{"formula": "Sr2Zn(ScO3)2", "sg": "C2/m", "xc": "ML-r2SCAN meta-GGA", "hole Frohlich coupling": 4.1}
{"formula": "triclinic La2GeO4(ZrO3)", "sg": "P-1", "xc": "ML-r2SCAN meta-GGA", "hole Frohlich coupling": 5.9}
{"formula": "Rb2TeBr6", "sg": "I4/m", "xc": "ML-r²SCAN+rVV10 and r²SCAN", "hole Frohlich coupling": 4.7}
{"formula": "orthorhombic Hf2O(NbO4)2", "sg": "Cmce", "xc": "ML-r2SCAN meta-GGA", "hole Frohlich coupling": 4.1}
{"formula": "monoclinic SrTcN3", "sg": "Pm", "xc": "ML-r2SCAN meta-GGA", "hole Frohlich coupling": 2.41}
{"formula": "BiGaSe3", "sg": "Ama2", "xc": "ML-r²SCAN+rVV10 and r²SCAN", "hole Frohlich coupling": 1.50}
{"formula": "tetragonal CuMg2InS4", "sg": "I-42m", "xc": "ML-r2SCAN meta-GGA", "hole Frohlich coupling": 1.44}
{"formula": "SrTa4O11", "sg": "P6322", "xc": "ML-r2SCAN meta-GGA", "hole Frohlich coupling": 4.8}